These calculated values have been blurred a little, so none is exact

approximate HSE06 gives a defect pair of substitutional Si on the Hf site and substitutional Ti on the Hf site in orthorhombic HfO2 (space group Pca21, no. 29) a binding energy ((Si_Hf–Ti_Hf)⁻¹ formed from Si_Hf⁰ + Ti_Hf⁻¹, energy cost of separating the pair) of 0.48 eV.
approximate r²SCAN gives migration of the Ge interstitial in AlN (q=0) a 2D migration barrier in the (0 0 1) plane of 1.07 eV.
approximate HSE06 predicts that S on C's site next to interstitial N in 4H-SiC (space group P63mc) (remark: N_i can rearrange into a lower defect) has a binding energy (neutral defects, energy cost of separating the pair) of 1.28 eV.
approximate HSE06 predicts that a defect pair of substitutional Li on the Ga site and substitutional O on the N site in GaN has a binding energy ((Li_Ga–O_N)⁻¹ formed from Li_Ga⁻² + O_N⁺¹, energy cost of separating the pair) of 1.48 eV.
approximate HSE06 gives the Hf vacancy in monoclinic ZrHfO4 (space group Pc, no. 7) (ordered alloy phase) (remark: the host may rearrange around v_Hf(-1); v_Hf can rearrange into a lower defect) an E(-1/-2) - E_VBM of 1.9 eV.